Calculated results with some random noise added

rutile titanium dioxide (P4$_2$/mnm), W interstitial migration, charge state +6; approximate r²SCAN; migration barrier (within the (0 0 1) plane): 1.75 eV
zinc telluride (ZnTe), F interstitial migration, charge state -1; approximate r²SCAN; migration barrier (in all three dimensions): 0.37 eV
HfO2 (P21/c), S migration by the vacancy mechanism, monoclinic, on O's site, paired with a vacancy of O, charge +2; approximate HSE06; migration barrier (within the (1 0 0) plane): 2.53 eV
cuprite cuprous oxide (Pn-3m), Fe interstitial migration, charge state +1, unpaired electrons: 3; approximate r²SCAN (remark: The search reached its limit of time before it had tried every likely hop, so a lower path is likelier than usual; The lowest form's or the saddle's largest moves, in the smaller cell and then in HSE06, add up to over 0.8 Å, so HSE06's value is less sure); migration barrier (in all three dimensions): 0.37 eV
α-quartz silica (P3$_2$21), He interstitial migration, charge state 0; approximate HSE06; migration barrier (along [0 0 1]): 0.73 eV
rock-salt tantalum carbide (Fm-3m), O interstitial migration; approximate r²SCAN; migration barrier (in all three dimensions): 1.18 eV
rhodium (Rh), vacancy-assisted diffusion of substitutional Zn on Rh sites; approximate r²SCAN; migration barrier (in all three dimensions): 1.33 eV
ordered zinc-blende In$_{0.5}$Ga$_{0.5}$As (P-4m2), Zr interstitial migration, charge state +2; approximate r²SCAN; migration barrier (within the (0 0 1) plane): 1.51 eV
germanium (Ge), vacancy-assisted diffusion of substitutional Sb on Ge sites, charge state -2, unpaired electrons: 1; approximate r²SCAN (remark: At the lowest form or the saddle a carrier is only weakly bound, and spreads over much of the supercell; The program warned of excitonic_instability at the lowest form or on the highest hop, so an electronic state may not be the lowest); migration barrier (in all three dimensions): 0.8 eV
zircon-type hafnium silicate (I4$_1$/amd), P interstitial migration, charge state +5; approximate r²SCAN (remark: r2SCAN's barrier changed by -0.31 eV from the smaller supercell to the larger, so it may not be converged in the cell's size; In r2SCAN a form with the displaced host atom further from the guest, or the host further rearranged, lies up to 0.6 eV below the lowest compact form); migration barrier (along [0 0 1]): 1.65 eV
rhombohedral lanthanum aluminate (R-3c), S interstitial migration, charge state +2; approximate HSE06; migration barrier (along [1 2 -1]): 2.02 eV
Si (Fd-3m), Ti migration by the interstitial mechanism, diamond-cubic, charge +1, unpaired electrons: 3; approximate r²SCAN; migration barrier (in all three dimensions): 1.97 eV
hexagonal boron nitride (P6$_3$/mmc), vacancy-assisted diffusion of substitutional O on N sites, charge state +2; approximate r²SCAN (remark: The guest and the vacancy have formal charges of one sign, so they may repel, and be kept together only by the definition; At the highest saddle the closed shell isn't the lowest electronic state); migration barrier (within the (0 0 1) plane): 6.18 eV
bcc tantalum (Im-3m), vacancy-assisted diffusion of substitutional In on Ta sites; approximate r²SCAN; migration barrier (in all three dimensions): 0.54 eV
Pt (Fm-3m), N migration by the interstitial mechanism, fcc; approximate r²SCAN; migration barrier (in all three dimensions): 2.05 eV
diamond-cubic carbon (Fd-3m), vacancy-assisted diffusion of substitutional Te on C sites, charge state 0; approximate r²SCAN (remark: r2SCAN's barrier changed by -0.51 eV from the smaller supercell to the larger, so it may not be converged in the cell's size); migration barrier (in all three dimensions): 10.49 eV